Estimated by a model fitted to DFT

* Y2O3, As on interstitial sites in charge state +1, bixbyite: ML-predicted HSE06 long-range migration barrier 1.16 eV
* Sc2O3 (Ia-3), interstitial vanadium diffusion, bixbyite, 1+ charge state: ML-predicted DFT (r2SCAN) migration barrier 1.68 eV
* Y3Al5O12, As in interstitial configuration carrying total charge +3, garnet: ML-predicted r2SCAN activation energy for migration 1.23 eV
* SrTiO3 (I4/mcm), interstitially diffusing Mo in charge state +2, tetragonal: ML-r2SCAN hopping barrier for long-range diffusion 1.78 eV
* YOF (R-3m), La(Y) diffusing via V(Y) with charge -3, rhombohedral: ML-estimated HSE06 migration enthalpy 3.11 eV
* ZnTe, Pt(i) with charge +2, zinc-blende: ML-predicted r2SCAN migration enthalpy 0.94 eV
* CoSi2 (Fm-3m), vacancy-assisted C on Co sites (with V_Co), fluorite-type: ML-r2SCAN migration barrier 2.82 eV
* ZnSe, In_Zn bound to a nearest-neighbour Zn vacancy, q = -1, zinc-blende: ML-r2SCAN migration barrier 1.52 eV
* Co, vacancy-assisted Ni on Co sites (with V_Co), hcp: ML-predicted r2SCAN migration barrier 0.83 eV
* In2O3, C interstitial in the +2 charge state, bixbyite: estimated r2SCAN migration barrier 1.68 eV
* ZnS, Hf(Zn) diffusing via V(Zn) in charge state 0, zinc-blende: surrogate HSE06 migration barrier 1.61 eV
* diamond, C-site Pt with an adjacent C vacancy, q = 0: ML-predicted HSE06 migration barrier 8.28 eV